# Neural-network predictions for possibly hypothetical materials

1. Ba3S2Se6Te7Zn6 (Pmn21, #31), Sb_Ba center: ML-DFT-HSE06 (remark: further charges may be stable) ε(0/−1) − Ev 0.83 eV